However they are worded, all statements below give machine-learned estimates of the named method's results, not calculations or measurements. Some random noise has been added.

Within the estimated r²SCAN approximation, the interfacial dopant segregation energy for an interstitial molybdenum atom at the interface that Ge (100) forms with YGe (CrB type) (remark: an idealized interface) takes the value -1.8 eV.
For reference, the estimated HSE06 binding energy (positive if they attract) (between neutral defects) for interstitial Al next to interstitial Pt in β-Ga2O3 (C2/m) is 0.9 eV.
For La (001) on Nb2C (01-11) with an amount of fluorine equivalent to 1/2 ML between them (remark: not checked against measurements), the estimated r²SCAN relaxed separation work is about 1.8 J m-2.
As for an Al_Ga-Sr_Ga pair in beta-Ga2O3 (C2/m), the complex binding energy (positive = bound) for neutral pair from neutral constituents with estimated HSE06 comes out at 0.85 eV.
The estimated HSE06 data give the pair binding energy (neutral defects, positive if bound) for the S(O)–Mo(Y) complex in cubic yttrium sesquioxide as 1.3 eV.
We report the estimated HSE06 complex binding energy for neutral pair from neutral constituents (positive = bound) for the C_Si-Na_Si complex in Si as about 1.1 eV.
